PF₃ (Pnma)
functional: ML-r2SCAN+rVV10
distance to the next conduction band: 0.00 eV

Sc4CoCu2Zn (R-3m)
functional: ML-DFT (r2SCAN)
unscreened plasma energy of free electrons: 3.86 eV

Sr2Ca2Si5Au15 (Pmmm)
functional: ML-DFT (r2SCAN)
interband ε2 (3 eV): 9.5

RbHgAs (P63/mmc)
functional: ML-r2SCAN+rVV10
reflectance (dip in reflectance): 25.8 %